formula  space group  case  functional  result
Ga2Zr (1 3 1) surface  Fddd  -  ML-RPBE  adsorption energy of atomic nitrogen at the GGA-RPBE level -0.92 eV
Sc2Ir2Sn  Cmmm  (010) surface  an ML model of the study of adsorption in HSE06+D4 (starting from r2SCAN's structures)  CO adsorption energy (HSE06+D4) -2.00 eV
Ti6C2S (2 1 0) surface  P42/mnm  -  ML-RPBE  RPBE-calculated adsorption energy E_ads for OH -2.34 eV
Rh3Co2 (0 2 3) surface  C2/m  -  ML-RPBE  adsorption energy of atomic hydrogen at the GGA-RPBE level -0.41 eV
ZrSc4N4 (0 0 1) surface  I4/m  -  ML-RPBE  adsorption energy of atomic hydrogen at the GGA-RPBE level -0.66 eV
Pd3U3Y3Se11 (01-15) surface  R-3m  -  ML-RPBE  adsorption energy of atomic hydrogen at the GGA-RPBE level -0.01 eV
K12Co12Si4NiPt3  P21/c  (11-3) surface  ML-RPBE  adsorption energy of atomic hydrogen at the GGA-RPBE level -0.34 eV
Co2AuNi (10-10) surface  P-3m1  -  ML-RPBE  adsorption energy of atomic hydrogen at the GGA-RPBE level -0.26 eV